# Learned estimates of DFT results for possibly hypothetical materials (not simulated directly)

Crystal	Space group	System	Theory	Surface energy [J m⁻²]
Ta2Ru4GaSn	P4/mmm	(111) slab	ML-r2SCAN meta-GGA	2.27
CaGe8Ba2	P-3m1	(01-11) slab	ML-r2SCAN meta-GGA	0.46
Co2RhPt9	P4/mmm	(112) surface	ML-r2SCAN meta-GGA	1.83
Cr2GeAs	Pmn21	(120) surface	ML-r2SCAN meta-GGA	1.14
Ca10Si6Sn4Pd5	R-3m	(0001) slab	ML-r2SCAN meta-GGA	0.78
U2Pa4C3Cl3	R-3m	(0001) slab	ML-r2SCAN+rVV10	0.39
NbFe2Rh3	P4/nmm	(112) surface	ML-r2SCAN meta-GGA	2.33
Pd2AgAu	R3m	(11-20) slab	ML-RPBE	0.91
VFe2Al3	P-3m1	(0001) slab	ML-r2SCAN meta-GGA	1.92
Ti3GaN	Cmcm	(131) slab	ML-r2SCAN meta-GGA	2.22
Zr2CN	P4/mmm	(110) surface	ML-DFT (PBEsol)	1.66
Ba4B8TeO19	Cc	(010) slab	ML-r2SCAN meta-GGA	0.88
Co4Al2O9	P-3c1	(01-11) slab	ML-r2SCAN meta-GGA	2.12
SiAs2Se4	P42/m	(110) slab	ML-r2SCAN+rVV10	0.19
In4Al2S9	P21	(001) surface	ML-r2SCAN+rVV10	0.48
Sc6CuAg5	Immm	(001) slab	ML-r2SCAN meta-GGA	1.28